Estimated by a model fitted to DFT

zinc-blende InP (No. 216), complex of a substitutional Sr impurity at the In site and interstitial O
functional: ML-predicted DFT-HSE06
association energy (positive = bound) for Sr_In^{+} + O_i^{0} ⇌ (Sr_In–O_i)^{+}: 0.55 eV

zircon-type HfSiO4, complex of a Si antisite on the Hf site and a substitutional Sr impurity at the Hf site
functional: ML-estimated DFT-HSE06
association energy (positive = bound) for Si_Hf^{0} + Sr_Hf^{0} ⇌ (Si_Hf–Sr_Hf)^{0}: 1.22 eV

diamond cubic Si, complex of interstitial Fe and interstitial Na
functional: estimated DFT-HSE06
association energy (positive = bound) for neutral defects: 0.15 eV

HfO2 (Pca21), Nb on Hf's site next to Zr on Hf's site
functional: ML-predicted DFT-HSE06
association energy (positive = bound) for Nb_Hf^{3-} + Zr_Hf^{-} ⇌ (Nb_Hf–Zr_Hf)^{4-}: 0 eV

quartz (SiO2) (No. 154), complex of a substitutional As impurity at the O site and interstitial vanadium
functional: surrogate DFT-HSE06
association energy (positive = bound) for p-type limit, EF = Ev: -1.15 eV

wurtzite GaN, complex of a substitutional Lu impurity at the Ga site and a substitutional Se impurity at the N site
functional: ML-estimated DFT-HSE06
association energy (positive = bound) for neutral defects: -0.19 eV

α-quartz GeO2 (No. 152), complex of a substitutional Al impurity at the Ge site and interstitial F
functional: surrogate DFT-HSE06
association energy (positive = bound) for Al_Ge^{-} + F_i^{-} ⇌ (Al_Ge–F_i)^{2-}: -0.76 eV

monoclinic ordered Hf0.5Zr0.5O2 (No. 7), complex of a substitutional Sr impurity at the Hf site and a native O interstitial, an ordered alloy
functional: ML-DFT-HSE06
association energy (positive = bound) for neutral defects: 1.46 eV

4H-SiC (P63mc), S on C's site next to interstitial Cr
functional: ML-DFT-HSE06
association energy (positive = bound) for p-type limit, EF = Ev: -2.01 eV

beta-Ga2O3 (No. 12), complex of interstitial Li and interstitial N
functional: surrogate DFT-HSE06
association energy (positive = bound) for EF = Ev + Eg/2: 0 eV

c-In2O3, complex of a substitutional Ga impurity at the O site and an In monovacancy
functional: ML-predicted DFT-HSE06
association energy (positive = bound) for Ga_O^{4+} + V_In^{0} ⇌ (Ga_O–V_In)^{4+}: 6.2 eV

wurtzite ZnO (P63mc), Te on O's site next to a vacancy of O
functional: ML-estimated DFT-HSE06
association energy (positive = bound) for Te_O^{0} + V_O^{0} ⇌ (Te_O–V_O)^{0}: 0.57 eV

corundum (Al2O3), complex of a substitutional Si impurity at the Al site and interstitial Na
functional: surrogate DFT-HSE06
association energy (positive = bound) for Si_Al^{-} + Na_i^{+} ⇌ (Si_Al–Na_i)^{0}: 1.37 eV

zinc-blende BN, complex of a substitutional Se impurity at the N site and a substitutional Y impurity at the B site
functional: ML-DFT-HSE06
association energy (positive = bound) for Se_N^{+} + Y_B^{0} ⇌ (Se_N–Y_B)^{+}: -0.01 eV

2H-WSe2, complex of a substitutional Li impurity at the W site and a substitutional Mo impurity at the W site
functional: ML-DFT-HSE06
association energy (positive = bound) for Li_W^{3-} + Mo_W^{0} ⇌ (Li_W–Mo_W)^{3-}: -0.1 eV

wurtzite AlN, complex of a substitutional Fe impurity at the Al site and a substitutional K impurity at the Al site
functional: surrogate DFT-HSE06
association energy (positive = bound) for Fe_Al^{0} + K_Al^{0} ⇌ (Fe_Al–K_Al)^{0}: 0.56 eV

B3 AlAs, complex of a substitutional Sc impurity at the Al site and interstitial Na
functional: ML-estimated DFT-HSE06
association energy (positive = bound) for Sc_Al^{0} + Na_i^{+} ⇌ (Sc_Al–Na_i)^{+}: 0.15 eV

beta-Si3N4 (P63/m), S on N's site next to Y on Si's site
functional: ML-estimated DFT-HSE06
association energy (positive = bound) for neutral defects: 4.74 eV

anatase TiO2 (I41/amd), In on Ti's site next to interstitial C
functional: ML-DFT-HSE06
association energy (positive = bound) for EF = Ev + Eg/2: 0.63 eV

rhombohedral AlLaO3, complex of a substitutional Na impurity at the La site and a substitutional Si impurity at the Al site
functional: surrogate DFT-HSE06
association energy (positive = bound) for EF = Ev + Eg/2: 0.34 eV

InGaZnO4 (P2/m), Ga on Zn's site next to a vacancy of Ga, an ordered alloy
functional: ML-predicted DFT-HSE06
association energy (positive = bound) for Ga_Zn^{+} + V_Ga^{0} + h⁺ ⇌ (Ga_Zn–V_Ga)^{2+}: 0.43 eV

alpha-SnO, complex of a substitutional F impurity at the O site and a substitutional Hf impurity at the Sn site
functional: surrogate DFT-HSE06
association energy (positive = bound) for p-type limit, EF = Ev: 0 eV

monoclinic ZrO2, complex of a substitutional Ga impurity at the Zr site and a substitutional K impurity at the Zr site
functional: ML-DFT-HSE06
association energy (positive = bound) for EF = Ev + Eg/2: 0.19 eV

rutile SnO2 (P42/mnm), Cu on Sn's site next to Si on Sn's site
functional: ML-estimated DFT-HSE06
association energy (positive = bound) for neutral defects: 0.84 eV